Estimates, from a fitted model

Short answer: ML-estimated refractive index of Nb2PN5 is 3.09.